Specification: ML-estimated κ_L of Ag1.8Se0.9S0.1, 0.244 W m⁻¹ K⁻¹